# Properties predicted by machine learning for possibly hypothetical materials (not simulated directly)

With ML-r2SCAN, we obtain for Ni4GeSi3 (space group P2_1/m) a bulk modulus of 174 GPa.
With ML-r²SCAN+rVV10, we obtain for hexagonal Ru (10-10) covered by hexagonal VB2 (10-12) (remark: this method failed a lab check) a work of separation of 5.19 J/m².
With ML-r²SCAN and r²SCAN+rVV10, we obtain for Sr3Te2Se (space group P-3m1) an electronic permittivity of 5.17.
With ML-HSE06, we obtain for ZnLa2Se4 (space group P4_2/mbc) a static permittivity of 17.2.
Calculations on NaNbS5 (100) (space group P2_1/c) with ML-r2SCAN yield a surface energy of 0.13 J/m².
Calculations on the (001) surface of Ca2Al5V12ZnAu3 (space group P2/m) with ML-r2SCAN yield a surface energy of 0.79 J/m².
With ML-r2SCAN, we obtain for a NiSb/InAs (100) Schottky junction an interface energy of 0.83 J/m².
With ML-r²SCAN+rVV10, we obtain for Pt(111) on ScB2(10−11) (aluminium diboride structure) (remark: this method failed a lab check) a work of separation of 4.44 J/m².